Task: estimate the ML-HSE06 with spin–orbit coupling result for the In0.1875Al0.1875Ga0.625As/Ga0.6875In0.3125P interface on a (001) GaAs substrate (remark: this method failed a lab check).
Answer: conduction band step from In0.1875Al0.1875Ga0.625As to In0.3125Ga0.6875P 0.25 eV